{"compound": "TaPtW", "space_group": "P1", "method": "ML-r2SCAN", "maximum plasma frequency [eV]": 4.21}
{"compound": "YbMgZn10", "space_group": "Pmmm", "method": "ML-r2SCAN", "maximum plasma frequency [eV]": 5.92}
{"compound": "Zn2Fe5Cu12Pd3Pt6", "space_group": "C2/m", "method": "ML-r2SCAN", "maximum plasma frequency [eV]": 4.61}
{"compound": "W4Nb5Zn", "space_group": "P4/mmm", "method": "ML-r2SCAN", "maximum plasma frequency [eV]": 5.60}
{"compound": "YMg5Ga3", "space_group": "P2/m", "method": "ML-r2SCAN", "maximum plasma frequency [eV]": 4.20}
{"compound": "Ca2IrPt3Sn4", "space_group": "P-4m2", "method": "ML-r2SCAN", "maximum plasma frequency [eV]": 4.76}
{"compound": "SY2Cu2Ge2", "space_group": "P2/m", "method": "ML-r2SCAN", "maximum plasma frequency [eV]": 2.82}
{"compound": "Y10In6GaC3", "space_group": "P6/mmm", "method": "ML-r2SCAN", "maximum plasma frequency [eV]": 3.10}
{"compound": "ZrCu2Ag3", "space_group": "P6/mmm", "method": "ML-r2SCAN", "maximum plasma frequency [eV]": 5.63}
{"compound": "YCo5Si7", "space_group": "Imm2", "method": "ML-r2SCAN", "maximum plasma frequency [eV]": 3.32}
{"compound": "ZrIrP", "space_group": "P-62m", "method": "ML-r2SCAN", "maximum plasma frequency [eV]": 3.17}
{"compound": "La2Zn4GaSb3", "space_group": "P-4m2", "method": "ML-r2SCAN", "maximum plasma frequency [eV]": 4.27}
{"compound": "Ir4CoZn", "space_group": "P4/mmm", "method": "ML-r2SCAN", "maximum plasma frequency [eV]": 6.53}
{"compound": "LaIrPdAl2", "space_group": "P4/nmm", "method": "ML-r2SCAN", "maximum plasma frequency [eV]": 4.48}
{"compound": "IrPd4Ga5", "space_group": "P4/mmm", "method": "ML-r2SCAN", "maximum plasma frequency [eV]": 6.67}
{"compound": "MnSeSF2", "space_group": "Amm2", "method": "ML-r2SCAN+rVV10", "maximum plasma frequency [eV]": 4.66}
{"compound": "Mg5Li5Al2", "space_group": "Pna21", "method": "ML-r2SCAN", "maximum plasma frequency [eV]": 5.08}
{"compound": "ScTa3Ir4", "space_group": "Pmmm", "method": "ML-r2SCAN", "maximum plasma frequency [eV]": 6.45}
{"compound": "ZrBa2Ag2", "space_group": "C2/m", "method": "ML-r2SCAN", "maximum plasma frequency [eV]": 2.24}
{"compound": "NiRhAu2", "space_group": "P4/mmm", "method": "ML-r2SCAN", "maximum plasma frequency [eV]": 5.55}
{"compound": "Ga9ZrIn2", "space_group": "P4/mmm", "method": "ML-r2SCAN", "maximum plasma frequency [eV]": 6.64}
{"compound": "Cu4PdS4", "space_group": "I-42m", "method": "ML-r2SCAN", "maximum plasma frequency [eV]": 3.18}
{"compound": "Sr5Ca4Zn4", "space_group": "I4/m", "method": "ML-r2SCAN", "maximum plasma frequency [eV]": 2.72}
{"compound": "Co2Ge3", "space_group": "C2/c", "method": "ML-r2SCAN", "maximum plasma frequency [eV]": 1.88}